Properties predicted by machine learning for real and hypothetical materials (not first-principles results).

## orthorhombic HfAs2Au2Se2O4 (No. 44)
ML-r2SCAN results
effective mass of holes: 0.62 mₑ

## trigonal CaCd2P2(0001)/3R-CuCrO2(01-12) stack
ML-r2SCAN+rVV10 with HSE06 band edges results
ΔEv (CaCd2P2 relative to CuCrO2): 1.25 eV

## bilayer TaMoTe4
ML-r2SCAN+rVV10 results
remark: this method failed a lab check
interfacial work of separation: 0.368 J/m²

## Cr3ZnTe8 (R-3m)
ML-r2SCAN+rVV10 results
plasma frequency: 3.07 eV